None of the values below was calculated or measured; each is a machine-learned estimate of what the named method would yield. Some random noise has been added.

The relaxed work of separation (cost per unit area of detaching the film, with the impurity on the more favourable face) for ZrO2(101) (tetragonal zirconia structure) covered first with 4.4e14 atoms/cm² of B and then with Ag(001) (remark: this method failed a lab check: a work of adhesion's change between two substrates), according to ML-estimated r²SCAN+rVV10, is about 1.1 J m⁻².
Within ML-estimated r²SCAN+rVV10, the relaxed work of separation for the Zn(0001)-on-V-terminated V3Si(111) (A15 structure) interface carrying 5.3 Cl atoms per square nanometre (remark: this method has passed no lab check, and failed one on pairs that react) comes to 0.7 J m⁻².
For a film of Cu(001) on CaF2(111) (fluorite structure) with N at 6.6 atoms per nm² at the interface (remark: this method failed a lab check: a work of adhesion's change between two substrates), the interfacial work of separation expected from ML-estimated r²SCAN+rVV10 is 0.6 J m⁻².
For the Ag(111)/Pd2Si(11-21) (Fe2P structure) interface with C at 4.7 atoms per nm² (remark: this method has passed no lab check, and failed one on pairs that react), the impurity-modified work of separation at the ML-estimated r²SCAN+rVV10 level of theory is about 2.0 J m⁻².
The work of adhesion (energy per area to part the interface into relaxed surfaces, leaving the impurity where the energy is lower) that ML-estimated r2SCAN assigns to VN(001) (rock salt structure) coated with Rh(111), with Cl at 1/3 monolayer coverage at the boundary (remark: not checked against measurements) is about 0.16 J m⁻².
Within the ML-estimated r2SCAN approximation, the relaxed separation work for Cu(001) on Ti-terminated TiB2(0001) (aluminium diboride structure) with C at an areal density of 10.1 nm^-2 between them (remark: not checked against measurements) takes the value 3.15 J m⁻².
For Mg(0001) in contact with CaF2(111) (fluorite structure) across an interface containing C at an areal density of 10.5 nm^-2 (remark: this method failed a lab check: a work of adhesion's change between two substrates), the ML-estimated r²SCAN+rVV10 relaxed film-substrate work of separation is 0.7 J m⁻².
If you need the relaxed work of adhesion for Cu(111) bonded to Ga2O3(010) (β-gallia structure) with O at 13.1 atoms per nm² in between (remark: this method failed a lab check: a work of adhesion's change between two substrates), ML-estimated r²SCAN+rVV10 gives 0.98 J m⁻².
For Pd(001) on C-terminated WC(0001) (tungsten carbide structure) with Al at a coverage of 0.58 ML where the two meet (remark: not checked against measurements), ML-estimated r2SCAN gives the interfacial work of separation (both surfaces relaxed, impurity retained by the one that binds it more strongly) as 3.2 J m⁻².
When Cu(001) in contact with C-terminated WC(0001) (tungsten carbide structure) across an interface containing C at a coverage of 0.50 ML (remark: this method has passed no lab check, and failed one on pairs that react) is treated with ML-estimated r²SCAN+rVV10, the separation energy per unit area (after relaxation, impurity kept on the side that minimizes the energy) is 1.8 J m⁻².
The ML-estimated r²SCAN+rVV10 result for the work of separation after relaxation of the Cr(110)/SiO2(111) (α-cristobalite structure) interface with H at a dose of 3.8e14 cm^-2 (remark: this method failed a lab check: a work of adhesion's change between two substrates) is 0.9 J m⁻².
The ML-estimated r2SCAN relaxed interfacial work of separation for the Al(001)/Ga2O3(010) (β-gallia structure) junction incorporating F impurities at 4.4e14 cm⁻² (remark: not checked against measurements) is 2.12 J m⁻².
[ML-estimated r²SCAN+rVV10] The relaxed separation work (lower of the values for leaving the impurity on the film or on the substrate) for an overlayer of TiAl(101) on HfO2(001) (tetragonal zirconia structure) with 6.5 atoms of C per square nanometre at the buried interface (remark: this method failed a lab check: a work of adhesion's change between two substrates) is 2.2 J m⁻².
